Tb₃ScO₆ (R-3, rhombohedral) by ML-r2SCAN => max. phonon frequency 648 cm-1
SrAlSi₅O₂N₇ (P1, triclinic) by ML-r2SCAN => max. phonon frequency 1183 cm-1
Ba6Ta2Ga3Fe3Ge4O28 (P321) by ML-r2SCAN+U => max. phonon frequency 866 cm-1
NaSmNiWO6 (P21) by ML-r2SCAN+U => max. phonon frequency 855 cm-1
SrCa₂MoN₄ (C2/m, monoclinic) by ML-r2SCAN => max. phonon frequency 895 cm-1
Ca₂AuGe (Fm-3m, cubic) by ML-r2SCAN => max. phonon frequency 201 cm-1
BaHgV₂O₈ (P-3, trigonal) by ML-r2SCAN+U => max. phonon frequency 984 cm-1
FeNi₇In₈ (P-3m1, trigonal) by ML-r2SCAN => max. phonon frequency 228 cm-1
MnHfSb₂O₈ (Cmmm, orthorhombic) by ML-r2SCAN+U => max. phonon frequency 790 cm-1
PmSmF6 (P321) by ML-r2SCAN => max. phonon frequency 496 cm-1
Ba₂RuS₃F₂ (Pnma, orthorhombic) by ML-r2SCAN => max. phonon frequency 443 cm-1
HgBeSe2 (I-42d) by ML-r2SCAN => max. phonon frequency 515 cm-1
KAg₂₃Se₆S₂F₈ (I-42m, tetragonal) by ML-r2SCAN => max. phonon frequency 324 cm-1
ZnBeSe₂ (C2/m, monoclinic) by ML-r2SCAN => max. phonon frequency 567 cm-1
Ba2Fe3AsWO11 (P1) by ML-r2SCAN+U => max. phonon frequency 845 cm-1
PbH₂(P₂O₇)F₂ (Pmmn, orthorhombic) by ML-r2SCAN+U => max. phonon frequency 3311 cm-1